Surrogate-model predictions

{"compound": "hexagonal WC (10-10) on monoclinic TaSe3 (001)", "method": "surrogate r²SCAN+rVV10", "interfacial work of separation [J/m2]": 1.13}
{"compound": "P63/mmc Dy(10-10) on R-3m SrSn2As2(0001)", "method": "surrogate r²SCAN+rVV10", "interfacial work of separation [J/m2]": 1.88}
{"compound": "orthorhombic LaRhO3 (001) on orthorhombic Sr2Nb2O7 (010)", "method": "surrogate r²SCAN+rVV10", "interfacial work of separation [J/m2]": 1.19}
{"compound": "tetragonal TaO2 (100) on tetragonal TeO2 (110)", "method": "surrogate r²SCAN+rVV10", "remark": "this method failed a lab check: work of separation", "interfacial work of separation [J/m2]": 1.2}
{"compound": "rhombohedral Bi (01-12) on trigonal GeO2 (10-11)", "method": "surrogate r²SCAN+rVV10", "remark": "this method failed a lab check: work of separation", "interfacial work of separation [J/m2]": 0.89}
{"compound": "Cmcm HfTe5(021) on Pm-3m Ca3PN(110)", "method": "surrogate r²SCAN+rVV10", "remark": "this method failed a lab check: work of separation", "interfacial work of separation [J/m2]": 0.82}
{"compound": "orthorhombic Fe3Al2Si4 (010) on D8m W5Si3 (101)", "method": "surrogate r²SCAN+rVV10", "interfacial work of separation [J/m2]": 3.83}
{"compound": "cubic YbHg (110) on trigonal HfS2 (0001)", "method": "surrogate r²SCAN+rVV10", "remark": "this method failed a lab check: work of separation", "interfacial work of separation [J/m2]": 1.33}
{"compound": "cubic LaSb (100) on monoclinic Ni5Ge3 (100)", "method": "surrogate r²SCAN+rVV10", "interfacial work of separation [J/m2]": 2.21}
{"compound": "Immm Ti3B4(001) on Pmn21 Cu2ZnSiS4(110)", "method": "surrogate r²SCAN+rVV10", "remark": "this method failed a lab check: work of separation", "interfacial work of separation [J/m2]": 1.75}
{"compound": "tetragonal Co2B (101) on 3C-Ag (111)", "method": "surrogate r²SCAN+rVV10", "interfacial work of separation [J/m2]": 2.68}
{"compound": "Fm-3m ZrB12(111) on P-31c Ti6O(0001)", "method": "surrogate r²SCAN+rVV10", "interfacial work of separation [J/m2]": 8.55}
{"compound": "Pmmn Cu3Sn(100) on C2/c Nb2O5(100)", "method": "surrogate r²SCAN+rVV10", "remark": "this method failed a lab check: work of separation", "interfacial work of separation [J/m2]": 0.96}
{"compound": "Pm-3m YZn(100) on R-3m Ba3V2O8(0001)", "method": "surrogate r²SCAN+rVV10", "remark": "this method failed a lab check: work of separation", "interfacial work of separation [J/m2]": 0.57}
{"compound": "GdFeO3-type SrRuO3 (100) on half-Heusler ZrCoBi (110)", "method": "surrogate r²SCAN+rVV10", "remark": "this method failed a lab check: work of separation", "interfacial work of separation [J/m2]": 2.15}
{"compound": "Im-3m V(110) on Fm-3m GeTe(110)", "method": "surrogate r²SCAN+rVV10", "remark": "this method failed a lab check: work of separation", "interfacial work of separation [J/m2]": 2.83}
{"compound": "Pb(001) on V-ended V3Si(111) (A15 structure)", "method": "surrogate r²SCAN+rVV10", "remark": "this method has passed no lab check, and failed one on pairs that react", "interfacial work of separation [J/m2]": 2.27}
{"compound": "orthorhombic PtGe (001) on tetragonal V3B2 (100)", "method": "surrogate r²SCAN+rVV10", "interfacial work of separation [J/m2]": 4.01}
{"compound": "face-centered cubic Pt (110) on monoclinic Ga2Se3 (010)", "method": "surrogate r²SCAN+rVV10", "remark": "this method failed a lab check: work of separation", "interfacial work of separation [J/m2]": 2.21}
{"compound": "cubic ZrRu (100) on cubic YN (100)", "method": "surrogate r²SCAN+rVV10", "remark": "this method failed a lab check: work of separation", "interfacial work of separation [J/m2]": 2.29}
{"compound": "trigonal PtS2 (0001) on tetragonal LuVO4 (100)", "method": "surrogate r²SCAN+rVV10", "interfacial work of separation [J/m2]": 0.37}
{"compound": "cubic SrZrO3 (110) on cubic Ge (110)", "method": "surrogate r²SCAN+rVV10", "interfacial work of separation [J/m2]": 1.31}
{"compound": "face-centered cubic Al (110) on cubic Co2MnSi (111)", "method": "surrogate r²SCAN+rVV10", "interfacial work of separation [J/m2]": 4.31}
{"compound": "hexagonal YSF (0001) on trigonal Ge2As2Te5 (0001)", "method": "surrogate r²SCAN+rVV10", "interfacial work of separation [J/m2]": 0.35}
{"compound": "cubic antiperovskite K3OI (110) on cubic GeTe (110)", "method": "surrogate r²SCAN+rVV10", "interfacial work of separation [J/m2]": 0.34}
{"compound": "tetragonal YSi2 (001) on NaCl-type PaAs (100)", "method": "surrogate r²SCAN+rVV10", "interfacial work of separation [J/m2]": 1.79}
{"compound": "cubic SrTiO3 (100) on cubic IrP3 (100)", "method": "surrogate r²SCAN+rVV10", "interfacial work of separation [J/m2]": 1.13}
{"compound": "CrB-type TaB (001) on rhombohedral YOF (0001)", "method": "surrogate r²SCAN+rVV10", "remark": "this method failed a lab check: work of separation", "interfacial work of separation [J/m2]": 0.87}
{"compound": "monoclinic Ni5Ge3 (110) on cubic ScS (100)", "method": "surrogate r²SCAN+rVV10", "interfacial work of separation [J/m2]": 1.85}
{"compound": "Fm-3m HfB12(111) on R-3c LaAlO3(10-11)", "method": "surrogate r²SCAN+rVV10", "remark": "this method failed a lab check: work of separation", "interfacial work of separation [J/m2]": 1.59}
{"compound": "P63/mmc MoS2(0001) on P-3m1 CaMg2Sb2(0001)", "method": "surrogate r²SCAN+rVV10", "interfacial work of separation [J/m2]": 0.43}
{"compound": "cubic Laves phase PrMg2 (110) on orthorhombic P2O5 (100)", "method": "surrogate r²SCAN+rVV10", "remark": "this method failed a lab check: work of separation", "interfacial work of separation [J/m2]": 1.5}